Estimated by a model fitted to DFT

Crystal  Functional  Remark  Interfacial work of separation [J/m2]
hexagonal close-packed Os (0001) on top of hexagonal WSe2 (0001)  surrogate r²SCAN+rVV10  this method failed a lab check: work of separation  1.04
Fm-3m LiBr(100) on R-3m CaCN2(01-12)  surrogate r²SCAN+rVV10  -  0.38
face-centered cubic Au (100) on top of cubic LuNiSb (100)  surrogate r²SCAN+rVV10  this method failed a lab check: work of separation  2.38
orthorhombic HfSi2 (001) on top of cubic RbI (100)  surrogate r²SCAN+rVV10  this method failed a lab check: work of separation  0.37
cubic Nb3Al2C (110) on top of cubic LaNi2 (110)  surrogate r²SCAN+rVV10  -  3.6
B32 LiGa (100) on top of cubic CaO (100)  surrogate r²SCAN+rVV10  this method failed a lab check: work of separation  0.78
cubic LaS (100) on top of trigonal Ti2O (01-11)  surrogate r²SCAN+rVV10  -  1.32
tetragonal Bi2O2Se (112) on top of trigonal CaMg2N2 (10-11)  surrogate r²SCAN+rVV10  -  1.3
pyroxene-type BiGaO3 (001) on top of trigonal Si3N4 (10-10)  surrogate r²SCAN+rVV10  -  2.45
I-42d MgSiAs2(001) on Cmc21 BaZnF4(010)  surrogate r²SCAN+rVV10  -  0.69
C2/m TaAs2(10-1) on P63/mmc ZrNi3(0001)  surrogate r²SCAN+rVV10  -  2.75
cubic V3Sn (110) on top of orthorhombic Ca2SiO4 (100)  surrogate r²SCAN+rVV10  this method failed a lab check: work of separation  1.91